Estimated by a model fitted to DFT

C2/m CoGe (110)/P2$_{1}$/m MoTe$_{2}$ (001) interface by ML-predicted r2SCAN+rVV10 -> work per unit area to separate the interface into two free surfaces 1.2 J/m2
P6$_{3}$/mmc Ti$_{2}$GaC (10$\bar{1}$0)/Cmcm InBr (010) interface by ML-predicted r2SCAN+rVV10 (remark: this method failed a lab check: work of separation) -> work per unit area to separate the interface into two free surfaces 1 J/m2
Cmce CoGe$_{2}$ (201)/P4/mmm FePt (001) interface by ML-predicted r2SCAN+rVV10 -> work per unit area to separate the interface into two free surfaces 3.8 J/m2
P213 CoSi(110) on Fm-3m SnF3(110) by ML-predicted r2SCAN+rVV10 (remark: this method failed a lab check: work of separation) -> work per unit area to separate the interface into two free surfaces 1.6 J/m2
Pm$\bar{3}$m Ba$_{3}$SnO (110)/Fm$\bar{3}$m PbSe (111) interface by ML-predicted r2SCAN+rVV10 (remark: this method failed a lab check: work of separation) -> work per unit area to separate the interface into two free surfaces 1.2 J/m2
P4/mbm Nb$_{3}$B$_{2}$ (111)/Pmmn Cu$_{3}$Ge (100) interface by ML-predicted r2SCAN+rVV10 -> work per unit area to separate the interface into two free surfaces 3.8 J/m2
P$\bar{3}$1c Ti$_{3}$O (0001)/F$\bar{4}$3m ZnTe (111)A interface by ML-predicted r2SCAN+rVV10 (remark: this method failed a lab check: work of separation) -> work per unit area to separate the interface into two free surfaces 2.2 J/m2
R$\bar{3}$m RbLaSe$_{2}$ (11$\bar{2}$0)/R$\bar{3}$ Y$_{6}$WO$_{12}$ (10$\bar{1}$1) interface by ML-predicted r2SCAN+rVV10 -> work per unit area to separate the interface into two free surfaces 1.2 J/m2
Fm$\bar{3}$m Cu (100)/R$\bar{3}$c InF$_{3}$ (11$\bar{2}$0) interface by ML-predicted r2SCAN+rVV10 (remark: this method failed a lab check: work of separation) -> work per unit area to separate the interface into two free surfaces 1.4 J/m2
Fd$\bar{3}$m HfW$_{2}$ (111)/Pm$\bar{3}$m PdCu$_{3}$ (110) interface by ML-predicted r2SCAN+rVV10 -> work per unit area to separate the interface into two free surfaces 4.5 J/m2
Pm-3m Ti3AlN(111) on P-3m1 PdTe2(0001) by ML-predicted r2SCAN+rVV10 -> work per unit area to separate the interface into two free surfaces 2.3 J/m2
Fm$\bar{3}$m Co$_{2}$MnGe (110)/P4/mmm Sr$_{2}$Nb$_{5}$O$_{9}$ (001) interface by ML-predicted r2SCAN+rVV10 -> work per unit area to separate the interface into two free surfaces 1.8 J/m2
Pm-3n Mo3Ge(100) on Pm-3m HoTl(110) by ML-predicted r2SCAN+rVV10 -> work per unit area to separate the interface into two free surfaces 3 J/m2
Pnma SrSnO$_{3}$ (010)/Fdd2 Au$_{2}$O$_{3}$ (110) interface by ML-predicted r2SCAN+rVV10 -> work per unit area to separate the interface into two free surfaces 2.5 J/m2
Cmcm ScSi (010)/Fm$\bar{3}$m SrF$_{2}$ (111) interface by ML-predicted r2SCAN+rVV10 (remark: this method failed a lab check: work of separation) -> work per unit area to separate the interface into two free surfaces 0.8 J/m2
Fd$\bar{3}$m LaPt$_{2}$ (100)/P6$_{3}$/m Nb$_{3}$Te$_{4}$ (10$\bar{1}$0) interface by ML-predicted r2SCAN+rVV10 -> work per unit area to separate the interface into two free surfaces 1.8 J/m2
Pna21 MgGeN2(010) on Fdd2 Ag2O3(010) by ML-predicted r2SCAN+rVV10 -> work per unit area to separate the interface into two free surfaces 2.7 J/m2
R$\bar{3}$ SbI$_{3}$ (01$\bar{1}$2)/P$\bar{3}$m1 BaMg$_{2}$Sb$_{2}$ (0001) interface by ML-predicted r2SCAN+rVV10 -> work per unit area to separate the interface into two free surfaces 0.5 J/m2
P6$_{3}$mc AlN (11$\bar{2}$0)/Pnnm FeP$_{2}$ (001) interface by ML-predicted r2SCAN+rVV10 -> work per unit area to separate the interface into two free surfaces 2.5 J/m2
Pm$\bar{3}$m ScPt$_{3}$ (110)/P6$_{3}$/mmc Ru$_{2}$B$_{3}$ (10$\bar{1}$1) interface by ML-predicted r2SCAN+rVV10 -> work per unit area to separate the interface into two free surfaces 4.2 J/m2
P63/mmc Re(0001) on P63/mmc InSe(0001) by ML-predicted r2SCAN+rVV10 (remark: this method failed a lab check: work of separation) -> work per unit area to separate the interface into two free surfaces 1 J/m2
Pm$\bar{3}$m PrCd (111)/P$\bar{3}$m1 MgCl$_{2}$ (0001) interface by ML-predicted r2SCAN+rVV10 (remark: this method failed a lab check: work of separation) -> work per unit area to separate the interface into two free surfaces 0.3 J/m2
R-3m Bi(0001) on Fm-3m Rb2PtCl6(111) by ML-predicted r2SCAN+rVV10 (remark: this method failed a lab check: work of separation) -> work per unit area to separate the interface into two free surfaces 0.3 J/m2
Pnma Pt$_{3}$Ge$_{2}$ (100)/P2$_{1}$/c LaVO$_{4}$ (001) interface by ML-predicted r2SCAN+rVV10 (remark: this method failed a lab check: work of separation) -> work per unit area to separate the interface into two free surfaces 0.9 J/m2
Fm-3m LaSe(100) on Fm-3m PbS(110) by ML-predicted r2SCAN+rVV10 (remark: this method failed a lab check: work of separation) -> work per unit area to separate the interface into two free surfaces 1 J/m2
Im$\bar{3}$m W (110)/I222 Ag$_{2}$BaSnS$_{4}$ (010) interface by ML-predicted r2SCAN+rVV10 (remark: this method failed a lab check: work of separation) -> work per unit area to separate the interface into two free surfaces 2.4 J/m2
P2$_{1}$3 PdGa (111)/Pm$\bar{3}$m PrB$_{6}$ (111) interface by ML-predicted r2SCAN+rVV10 -> work per unit area to separate the interface into two free surfaces 2.1 J/m2
C2/m TaSb$_{2}$ (20$\bar{1}$)/Fm$\bar{3}$m Pb (111) interface by ML-predicted r2SCAN+rVV10 -> work per unit area to separate the interface into two free surfaces 1 J/m2
Pm$\bar{3}$m Ni$_{3}$Ge (111)/Fm$\bar{3}$m BaF$_{2}$ (110) interface by ML-predicted r2SCAN+rVV10 (remark: this method failed a lab check: work of separation) -> work per unit area to separate the interface into two free surfaces 0.4 J/m2
P$\bar{6}$m2 InSe (0001)/I$\bar{4}$2m Ag$_{2}$BaGeS$_{4}$ (110) interface by ML-predicted r2SCAN+rVV10 -> work per unit area to separate the interface into two free surfaces 0.4 J/m2
I4/mcm Ba$_{3}$SiO$_{5}$ (112)/P2/c InTaO$_{4}$ (110) interface by ML-predicted r2SCAN+rVV10 -> work per unit area to separate the interface into two free surfaces 1.2 J/m2
Rh (001)/NaF (001) by ML-predicted r2SCAN+rVV10 (remark: this method failed a lab check: a work of adhesion's change between two substrates) -> reversible work per unit area to separate the interface into two free surfaces 0.5 J/m2